Machine-learning estimates, not calculations

C2/m NbTe2(20-1) on R-3m Bi2GeTe4(0001) by ML-r2SCAN+rVV10 (remark: this method failed a lab check: work of separation) → work of separation 0.27 J/m²
ZnSiAs2(110)/GdScO3(100) interface by ML-r2SCAN+rVV10 → work of separation 1.51 J/m²